Output of a DFT surrogate for known or invented materials (not calculations).

When the interface of AlxGa1−xSb (x = 0.5) with AlxGa1−xSb (x = 0.875), coherently strained to (001)-oriented GaSb is calculated with ML-HSE06+SOC (remark: this method failed a lab check), the conduction band offset Ec(Al0.875Ga0.125Sb) − Ec(Al0.5Ga0.5Sb) is 0.05 eV. When the interface of AlxGa1−xN (x = 0.0625) with InxGa1−xN (x = 0.1875), coherently strained to (0001)-oriented AlN is calculated with ML-HSE06+SOC (remark: this method failed a lab check), the conduction band offset Ec(In0.1875Ga0.8125N) − Ec(Al0.0625Ga0.9375N) is -0.66 eV. When In0.875Ga0.125As/In0.625Al0.375As on In0.25Al0.75Sb(001) is calculated with ML-HSE06+SOC (remark: this method failed a lab check), the conduction band offset Ec(In0.625Al0.375As) − Ec(In0.875Ga0.125As) is 0.47 eV. We ran ML-HSE06+SOC on the interface of ZnS1−xSex (x = 0.75) with AlxGa1−xAs (x = 0.6875), coherently strained to (110)-oriented GaAs (remark: this method failed a lab check) and found that its conduction band offset Ec(Al0.6875Ga0.3125As) − Ec(ZnS0.25Se0.75) is 0.34 eV. We ran ML-HSE06+SOC on the interface of InAs1−xPx (x = 0.8125) with In0.8125Al0.1875As0.9375Sb0.0625, coherently strained to (001)-oriented InP (remark: this method failed a lab check) and found that its conduction band offset Ec(In0.8125Al0.1875As0.9375Sb0.0625) − Ec(InAs0.1875P0.8125) is -0.13 eV. We ran ML-HSE06+SOC on the interface of AlAs with Zn0.8125Mg0.1875S0.6875Te0.3125, coherently strained to (001)-oriented GaAs (remark: this method failed a lab check) and found that its conduction band offset Ec(Zn0.8125Mg0.1875S0.6875Te0.3125) − Ec(AlAs) is -0.06 eV. We ran ML-HSE06+SOC on In0.9375Ga0.0625P/Al0.5625Ga0.4375As0.75P0.25 on GaAs(001) (remark: this method failed a lab check) and found that its conduction band offset Ec(Al0.5625Ga0.4375As0.75P0.25) − Ec(In0.9375Ga0.0625P) is 0.39 eV. When the interface of Ge with Si0.71875Ge0.15625Sn0.125, coherently strained to (001)-oriented Al0.3125Ga0.6875P is calculated with ML-HSE06+SOC (remark: this method failed a lab check), the conduction band offset Ec(Si0.71875Ge0.15625Sn0.125) − Ec(Ge) is -0.47 eV. We ran ML-HSE06+SOC on InAs0.9375P0.0625/GaAs0.1875Sb0.8125 on InP(001) (remark: this method failed a lab check) and found that its conduction band offset Ec(GaAs0.1875Sb0.8125) − Ec(InAs0.9375P0.0625) is 0.83 eV. When the interface of In0.1875Al0.125Ga0.6875As with In0.125Al0.1875Ga0.6875As, coherently strained to (001)-oriented AlAs0.9375P0.0625 is calculated with ML-HSE06+SOC (remark: this method failed a lab check), the conduction band offset Ec(In0.125Al0.1875Ga0.6875As) − Ec(In0.1875Al0.125Ga0.6875As) is 0.10 eV. When the interface of InxAl1−xN (x = 0.25) with In0.3125Al0.4375Ga0.25N, coherently strained to (0001)-oriented GaN is calculated with ML-HSE06+SOC (remark: this method failed a lab check), the conduction band offset Ec(In0.3125Al0.4375Ga0.25N) − Ec(In0.25Al0.75N) is -0.48 eV. We ran ML-HSE06+SOC on the interface of ZnxCd1−xS (x = 0.1875) with AlAs1−xSbx (x = 0.375), coherently strained to (110)-oriented Si0.25Ge0.75 (remark: this method failed a lab check) and found that its conduction band offset Ec(AlAs0.625Sb0.375) − Ec(Zn0.1875Cd0.8125S) is 0.49 eV. When the interface of ZnxCd1−xTe (x = 0.3125) with Zn0.1875Cd0.5Mg0.3125Te, coherently strained to (001)-oriented GaSb is calculated with ML-HSE06+SOC (remark: this method failed a lab check), the conduction band offset Ec(Zn0.1875Cd0.5Mg0.3125Te) − Ec(Zn0.3125Cd0.6875Te) is 0.23 eV. When InAs0.75P0.25/Al0.5625Ga0.4375P on Ge(110) is calculated with ML-HSE06+SOC (remark: this method failed a lab check), the conduction band offset Ec(Al0.5625Ga0.4375P) − Ec(InAs0.75P0.25) is 0.55 eV. When the interface of CdS with In0.4375Al0.5625As0.5P0.5, coherently strained to (001)-oriented InP is calculated with ML-HSE06+SOC (remark: this method failed a lab check), the conduction band offset Ec(In0.4375Al0.5625As0.5P0.5) − Ec(CdS) is 0.76 eV. When In0.75Al0.1875Ga0.0625P/In0.125Al0.875As on InP(001) is calculated with ML-HSE06+SOC (remark: this method failed a lab check), the conduction band offset Ec(In0.125Al0.875As) − Ec(In0.75Al0.1875Ga0.0625P) is 0.18 eV. When the interface of In0.4375Al0.375Ga0.1875As with In0.3125Ga0.6875As0.25P0.75, coherently strained to (001)-oriented InP is calculated with ML-HSE06+SOC (remark: this method failed a lab check), the conduction band offset Ec(In0.3125Ga0.6875As0.25P0.75) − Ec(In0.4375Al0.375Ga0.1875As) is 0.04 eV. We ran ML-HSE06+SOC on In0.3125Ga0.6875P/Zn0.0625Mg0.9375S0.6875Te0.3125 on In0.3125Al0.25Ga0.4375As(110) (remark: this method failed a lab check) and found that its conduction band offset Ec(Zn0.0625Mg0.9375S0.6875Te0.3125) − Ec(In0.3125Ga0.6875P) is 0.63 eV. We ran ML-HSE06+SOC on the interface of In0.25Ga0.75As0.625Sb0.375 with GaSb, coherently strained to (001)-oriented InP (remark: this method failed a lab check) and found that its conduction band offset Ec(GaSb) − Ec(In0.25Ga0.75As0.625Sb0.375) is 0.61 eV. When In0.25Ga0.75As/Si on Si0.25Ge0.75(001) is calculated with ML-HSE06+SOC (remark: this method failed a lab check), the conduction band offset Ec(Si) − Ec(In0.25Ga0.75As) is -0.41 eV. We ran ML-HSE06+SOC on the interface of In0.5Al0.0625Ga0.4375As with Zn0.75Mg0.25Se0.3125Te0.6875, coherently strained to (001)-oriented InAs (remark: this method failed a lab check) and found that its conduction band offset Ec(Zn0.75Mg0.25Se0.3125Te0.6875) − Ec(In0.5Al0.0625Ga0.4375As) is 1.08 eV. When In0.1875Al0.0625Ga0.75As/GaAs on GaAs0.875Sb0.125(001) is calculated with ML-HSE06+SOC (remark: this method failed a lab check), the conduction band offset Ec(GaAs) − Ec(In0.1875Al0.0625Ga0.75As) is 0.11 eV. We ran ML-HSE06+SOC on the interface of GaAs1−xSbx (x = 0.875) with InxAl1−xAs (x = 0.4375), coherently strained to (001)-oriented GaSb (remark: this method failed a lab check) and found that its conduction band offset Ec(In0.4375Al0.5625As) − Ec(GaAs0.125Sb0.875) is -0.05 eV. When the interface of Si1−xGex (x = 0.03125) with Si1−xGex (x = 0.25), coherently strained to (110)-oriented GaAs is calculated with ML-HSE06+SOC (remark: this method failed a lab check), the conduction band offset Ec(Si0.75Ge0.25) − Ec(Si0.96875Ge0.03125) is 0.14 eV.